Machine-learning estimates, not calculations

Within estimated r²SCAN+rVV10, the MgTiO3 (10−14)/CoAl (110) interface (remark: this method failed a lab check: a work of adhesion's change between two substrates) is found to have a reversible work per unit area to separate the interface into two free surfaces of 1.3 J/m².